All results below come from a machine-learned surrogate that estimates what the named method would give; none is a calculation or measurement. Some random noise has been added.

Property: neutral-state binding energy; system: a vacant Mg site and F at a site normally held by O on neighbouring sites in MgO (Fm-3m); estimated HSE06 value: about 5.64 eV.
Entry for La2O3 (P-3m1) with Al at a site normally held by La sitting right next to Zn substituting for La: estimated HSE06 defect-pair binding energy (all species neutral, positive for attraction) = 0.2 eV.
Checked the estimated HSE06 pair binding energy (neutral charge states, negative if unbound) for Cr at an interstitial site paired with the Ti-on-Al substitution at nearest-neighbour distance in θ-Al2O3 and got about 1.1 eV.
The estimated HSE06 functional places the neutral-state binding energy for one Li atom in place of a host Mo atom and P substituting for Se in adjacent positions in the monolayer MoSe2 lattice at about 0.5 eV.
Estimated neutral binding energy (referenced to the two isolated neutral defects, positive if pairing is favoured) for Mg occupying one In site as a nearest neighbour of H at an interstitial site in InGaZnO4 (P2/m) (estimated HSE06): 3.22 eV.
Method: estimated HSE06; property: complex binding energy (sum of the two neutral formation energies minus that of the neutral pair); structure: the C-on-O substitution immediately neighbouring Zn occupying one Zr site in ZrO2 (P21/c); value: 2.6 eV.
Our estimated HSE06 estimate of the defect binding energy (pair and separate parts all uncharged, positive means bound) for a single vanadium interstitial next to a vacant S site in bulk 2H-MoS2 is 2.09 eV.
Within estimated HSE06, the pair binding energy (energy of the isolated neutral defects minus that of the neutral pair) for Be occupying one Ga site with a single Pt interstitial as its nearest neighbour in zinc-blende GaP comes to 1.8 eV.
The estimated HSE06 value of the neutral binding energy (referenced to the two isolated neutral defects, positive if pairing is favoured) for a defect pair in β-Ga2O3 with La at a site normally held by Ga next to the O monovacancy is about 0.9 eV.
The defect-defect binding energy that estimated HSE06 assigns to a single Cl interstitial immediately neighbouring Be occupying one Ga site in zinc-blende GaSb (remark: all defects neutral) is 0.8 eV.
Checked the estimated HSE06 association energy (energy released on pairing, with all species neutral) for a defect pair in SnO with Be occupying one Sn site next to substitutional As on the O site and got 0.9 eV.
The predicted neutral-pair binding energy (positive when the pair is more stable than its separate neutral parts) for the F interstitial in the first coordination shell of Mg substituting for Cd in zinc-blende CdTe, using estimated HSE06, is 1.0 eV.
Property: association energy (energy released on pairing, with all species neutral); system: Ca at a site normally held by Zr and Y substituting for Si side by side in zircon, ZrSiO4; estimated HSE06 value: 0.7 eV.
For reference, the estimated HSE06 binding energy (separated minus paired, all defects neutral) for the nearest-neighbour configuration of interstitial Au and the Nb_i defect in 3C-SiC is 3.0 eV.
Applied to a complex of one Cl atom in an interstitial position and a single F atom replacing C at nearest-neighbour separation in 4H-SiC, estimated HSE06 gives the pairing energy (isolated neutral defects minus neutral pair, positive if bound) as 6.09 eV.
Note that the estimated HSE06 pairwise binding energy for the nearest-neighbour pair of a vacancy on the Si sublattice and the Co-on-Si substitution in 3C-SiC (remark: all defects neutral) is 1.1 eV.
